Surrogate-model predictions

* Cu6Sn5(100) (C2/c)/Co2MnGe(110) (Fm-3m) interface: surrogate r²SCAN+rVV10 work of separation 2.58 J/m²
* NiSb(10-10) (P6_3/mmc)/LaRu2(100) (Fd-3m) interface: surrogate r²SCAN+rVV10 work of separation 2.65 J/m²
* CsICl2(01-12) (R-3m)/BaMg2Bi2(0001) (P-3m1) interface: surrogate r²SCAN+rVV10 work of separation 0.31 J/m²
* F-43m CdTe(110) on F-43m BeTe(110): surrogate r²SCAN+rVV10 work of separation 0.15 J/m²
* Pm-3m NdZn(110) on I41/amd TiO2(112): surrogate r²SCAN+rVV10 (remark: this method failed a lab check: work of separation) work of separation 1.78 J/m²
* TiSe(10-10) (P6_3/mmc)/Te2SO7(110) (Pmn2_1) interface: surrogate r²SCAN+rVV10 (remark: this method failed a lab check: work of separation) work of separation 0.66 J/m²
* W5Si3(100) (I4/mcm)/Mo2N(001) (I4_1/amd) interface: surrogate r²SCAN+rVV10 work of separation 2.85 J/m²
* Ti(0001) coating on TaN-terminated Ta2N(11−21) (ε-Fe2N structure): surrogate r²SCAN+rVV10 (remark: this method has passed no lab check, and failed one on pairs that react) work of separation 4.48 J/m²
* Ta(100) (Im-3m)/Rb2O(110) (Fm-3m) interface: surrogate r²SCAN+rVV10 (remark: this method failed a lab check: work of separation) work of separation 1.65 J/m²
* Hf(0001) coating on Li3PO4(010) (lithiophosphate structure): surrogate r²SCAN+rVV10 (remark: this method failed a lab check: a work of adhesion's change between two substrates) work of separation 0.84 J/m²
* I41/amd Sn(101) on Pm-3m LaB6(111): surrogate r²SCAN+rVV10 work of separation 0.98 J/m²
* FePd(001) (P4/mmm)/PtGeSe(100) (Pca2_1) interface: surrogate r²SCAN+rVV10 (remark: this method failed a lab check: work of separation) work of separation 2.99 J/m²
* Cu2GeTe3(010) (Imm2)/ZrOS(100) (P2_13) interface: surrogate r²SCAN+rVV10 (remark: this method failed a lab check: work of separation) work of separation 0.78 J/m²
* SrPd2(110) (Fd-3m)/HoTl(100) (Pm-3m) interface: surrogate r²SCAN+rVV10 work of separation 3.09 J/m²
* Ti5Al2C3(0001) (R-3m)/TbHg(100) (Pm-3m) interface: surrogate r²SCAN+rVV10 work of separation 3.17 J/m²
* SmSI(0001) (R-3m)/BaSiF6(11-20) (R-3m) interface: surrogate r²SCAN+rVV10 work of separation 0.24 J/m²
* CoSi(110) (P2_13)/NdAlO3(10-14) (R-3c) interface: surrogate r²SCAN+rVV10 (remark: this method failed a lab check: work of separation) work of separation 1.28 J/m²
* MgF2(100) (P4_2/mnm)/SiO2(10-11) (P3_221) interface: surrogate r²SCAN+rVV10 work of separation 1.66 J/m²
* LaCuO3(01-12) (R-3c)/VRh3(100) (Pm-3m) interface: surrogate r²SCAN+rVV10 work of separation 5.27 J/m²
* HoS(100) (Fm-3m)/Ti2AlC(0001) (P6_3/mmc) interface: surrogate r²SCAN+rVV10 work of separation 2.31 J/m²
* Ti2GaC(10-10) (P6_3/mmc)/YGe(001) (Cmcm) interface: surrogate r²SCAN+rVV10 work of separation 1.5 J/m²
* PtSi(100) (Pnma)/Na2PtO2(011) (Immm) interface: surrogate r²SCAN+rVV10 (remark: this method failed a lab check: work of separation) work of separation 1.23 J/m²
* LiTl(100) (Pm-3m)/Co(100) (Fm-3m) interface: surrogate r²SCAN+rVV10 work of separation 2.4 J/m²
* YSi2(001) (I4_1/amd)/Ti8C5(01-12) (R-3m) interface: surrogate r²SCAN+rVV10 work of separation 2.86 J/m²
* Pd2B(010) (Pnnm)/Ca4P2O(001) (I4/mmm) interface: surrogate r²SCAN+rVV10 (remark: this method failed a lab check: work of separation) work of separation 1.9 J/m²
* Th(111) (Fm-3m)/Rh(111) (Fm-3m) interface: surrogate r²SCAN+rVV10 work of separation 5.08 J/m²
* VB(010) (Cmcm)/CuGaS2(110) (I-42d) interface: surrogate r²SCAN+rVV10 (remark: this method failed a lab check: work of separation) work of separation 2.6 J/m²
* YB6(110) (Pm-3m)/RuIn3(101) (P4_2/mnm) interface: surrogate r²SCAN+rVV10 (remark: this method failed a lab check: work of separation) work of separation 2.2 J/m²
* Al2O3(100) (C2/m)/ZnGa2O4(100) (Fd-3m) interface: surrogate r²SCAN+rVV10 work of separation 1.35 J/m²
* Cd(0001) coating on NiSi2(110) (fluorite structure): surrogate r²SCAN+rVV10 (remark: this method has passed no lab check, and failed one on pairs that react) work of separation 1.26 J/m²
* TiRe(110) (Pm-3m)/BaMg2As2(10-11) (P-3m1) interface: surrogate r²SCAN+rVV10 (remark: this method failed a lab check: work of separation) work of separation 1.67 J/m²
* PtGe(011) (Pnma)/TaO2(110) (P4_2/mnm) interface: surrogate r²SCAN+rVV10 work of separation 1.14 J/m²